# Output of a DFT surrogate for possibly hypothetical materials

K4NiP2S8 [#37], neutral nickel vacancy, Ni-rich regime by ML-r2SCAN+rVV10 -> total moment difference (final − initial) 1.07 μ_B
beryllium vanadium nitride (Be2VN3) [#36], neutral beryllium vacancy, Be-rich regime by ML-r2SCAN -> total moment difference (final − initial) 0.18 μ_B
Bi2GeO5 [Cmc21], neutral O vacancy, O-rich by ML-r2SCAN -> total moment difference (final − initial) -0.01 μ_B
aluminum monotelluride [#164], neutral tellurium vacancy, Te-rich regime by ML-r2SCAN+rVV10 -> total moment difference (final − initial) 0.00 μ_B